# Estimates from a network trained on simulations

In0.5Al0.125Ga0.375As0.6875P0.3125/In0.375Al0.125Ga0.5As interface on a (001) AlAs0.25Sb0.75 substrate; ML-HSE06 + SOC (remark: this method failed a lab check); valence band step from the second layer to the first layer -0.1 eV
Al0.25Ga0.75As0.0625Sb0.9375/In0.5625Ga0.4375P0.5Sb0.5 interface on a (001) In0.375Al0.625As substrate; ML-HSE06 + SOC (remark: this method failed a lab check); valence band step from the second layer to the first layer 0.3 eV
AlAs0.625P0.1875Sb0.1875/Ge interface on a (001) GaAs substrate; ML-HSE06 + SOC (remark: this method failed a lab check); valence band step from the second layer to the first layer -0.9 eV
AlSb0.0625As0.9375/Al0.75Ga0.25As0.6875Sb0.3125 interface on a (110) GaP substrate; ML-HSE06 + SOC (remark: this method failed a lab check); valence band step from the second layer to the first layer -0.6 eV
In0.5625Al0.4375As0.875Sb0.125/CdS0.5625Se0.4375 on InP(110); ML-HSE06 + SOC (remark: this method failed a lab check); valence band step from the second layer to the first layer 1.1 eV
In0.125Al0.375Ga0.5As/InP on AlAs0.6875Sb0.3125(001); ML-HSE06 + SOC (remark: this method failed a lab check); valence band step from the second layer to the first layer 0.3 eV
Si0.53125Ge0.46875/Si0.625Ge0.375 on Si0.75Ge0.25(110); ML-HSE06 + SOC (remark: this method failed a lab check); valence band step from the second layer to the first layer 0.1 eV
GaSb0.8125As0.1875/Ga0.3125Al0.6875As interface on a (001) AlAs0.125P0.875 substrate; ML-HSE06 + SOC (remark: this method failed a lab check); valence band step from the second layer to the first layer 1.5 eV
In0.9375Al0.0625As0.875Sb0.125/AlSb0.75As0.25 interface on a (001) In0.125Al0.875Sb substrate; ML-HSE06 + SOC (remark: this method failed a lab check); valence band step from the second layer to the first layer 0.0 eV
Ga0.6875In0.3125Sb/Al0.8125In0.1875Sb interface on a (110) InP substrate; ML-HSE06 + SOC (remark: this method failed a lab check); valence band step from the second layer to the first layer 0.4 eV
In0.8125Ga0.1875As/Zn0.5Mg0.5Se on InP(001); ML-HSE06 + SOC (remark: this method failed a lab check); valence band step from the second layer to the first layer 1.3 eV
In0.5Al0.125Ga0.375As/AlAs0.9375P0.0625 on AlAs0.5P0.5(001); ML-HSE06 + SOC (remark: this method failed a lab check); valence band step from the second layer to the first layer 0.7 eV